# Estimates from a network trained on simulations for real and hypothetical materials (not simulated directly)

Crystal & Space group & System & Method & Remark & Result \\
\hline
CaGeS3 & P-6m2 & neutral sulfur vacancy (V_S), S-rich conditions & ML-r²SCAN & - & formation energy E_f 0.59 eV \\
AlAs/In0.9375Al0.0625P interface (substrate: In0.25Al0.75As(001)) & - & - & ML-HSE06 with spin–orbit coupling & this method failed a lab check & valence band offset Ev(first layer) − Ev(second layer) -0.04 eV \\
amorphous (SiO2)0.556(CaO)0.374(P2O5)0.07 & - & - & ML-r²SCAN+rVV10 & a learned potential made the glass & ρ 2.67 g/cm3 \\
KMg2ReN4 & Pmn21 & - & ML-r²SCAN & - & formation energy per atom -0.71 eV atom⁻¹ \\
Mg4Pt2Ni2Zr3 & Pm & - & ML-HSE & - & predicted band gap Eg 0.00 eV \\
CrFeRb4O8 (2 0 -1) & P2_1/m & - & ML-r²SCAN & - & IP 4.28 eV \\
amorphous Si20Sb61Te19 (at.%) & - & - & ML-r²SCAN+rVV10 & a learned potential made the glass & ΔE_form 0.12 eV atom⁻¹ \\
ZnS0.1875Te0.8125/InP interface (substrate: In0.75Ga0.25As(001)) & - & - & ML-HSE06 with spin–orbit coupling & this method failed a lab check & valence band offset Ev(first layer) − Ev(second layer) 0.23 eV \\